ML estimates for known or invented materials (not simulated directly).

We ran ML-r2SCAN on a neutral missing O atom (v_{O}) in PaTaO₅ in C2/c, no. 15 (O-rich) and found that its formation energy is 5.89 eV.
We ran ML-r2SCAN on the (1 1 0) face of Mo₆IrZn₅ in Cmmm, no. 65 and found that its workfunction is 4.39 eV.